Within ML-r²SCAN, Ca₄Rh₃ in I4/mmm is found to have a ΔH_f of -0.25 eV/atom.

Rb₆As₂PoO₃S₄(001) surface in P-1 was studied in ML-r²SCAN, where its ionization potential equals 3.87 eV.